At the ML-HSE06+SOC level, the Zn$_{0.75}$Mg$_{0.25}$Se$_{0.25}$Te$_{0.75}$/In$_{0.1875}$Al$_{0.8125}$As$_{0.375}$Sb$_{0.625}$ interface, strained to GaSb (110) (remark: this method failed a lab check) shows a ΔE$_c$ (In$_{0.1875}$Al$_{0.8125}$As$_{0.375}$Sb$_{0.625}$ relative to Zn$_{0.75}$Mg$_{0.25}$Se$_{0.25}$Te$_{0.75}$) of 0.15 eV. At the ML-r2SCAN with HSE06's shift level, amorphous Si20As8Se72 (remark: a learned potential made the glass; this method failed a lab check) shows an estimated optical band gap E$_g$ from the Tauc plot of 1.95 eV. According to ML-HSE, HgGa$_4$As$_4$S [P2$_1$/c, monoclinic] has an electronic part of the relative permittivity (ε$_{el}$) of 10.3. At the ML-HSE06+SOC level, the Al$_{0.4375}$Ga$_{0.5625}$As/AlAs interface, strained to Ge (110) (remark: this method failed a lab check) shows a ΔE$_c$ (AlAs relative to Al$_{0.4375}$Ga$_{0.5625}$As) of -0.27 eV. According to ML-r²SCAN, Yb$_2$VAsSe$_4$S$_4$ [Cc, monoclinic] (for T = 300 K) has a κ$_L$ (isotopically pure) of 0.66 W/m·K. At the ML-r2SCAN+U level, CeAgP$_4$O$_{12}$ [P2$_1$/c, monoclinic] shows a conduction-band effective mass of 43 m_e. At the ML-r2SCAN+rVV10 level, glassy Hf$_{0.72}$B$_{0.15}$Si$_{0.13}$O$_{0.525}$N$_{0.933}$ (remark: a learned potential made the glass) shows a mass per unit volume of 8.51 g/cm³. At the ML-r²SCAN level, V$_{Pd}^{0}$ in TiPdGe [P$\bar{6}$2m, hexagonal] (Pd-rich) shows a ΔE$_f$ of 1.81 eV. At the ML-r²SCAN level, WRh$_3$/InGaAs$_2$(001) shows an interfacial energy of 0.73 J m-2. According to ML-r2SCAN with HSE06 band edges, Sc$_2$Pt/SiGe(110) (remark: this method failed a lab check) has a barrier height Φ$_{Bn}$ of 0.49 eV. According to ML-r²SCAN, SrAg$_4$F$_6$ [P1, triclinic] has a conduction-band effective mass of 0.58 m_e. According to ML-r2SCAN with hybrid band edges, an a-Mg$_{0.8}$Nb$_{0.2}$O$_{1.8}$N$_{0.2}$ gate dielectric on 4H-SiC (remark: a learned potential made the glass; this method failed a lab check) has a ΔE$_c$ (Mg$_{0.8}$Nb$_{0.2}$O$_{1.8}$N$_{0.2}$ relative to 4H-SiC) of 0.15 eV.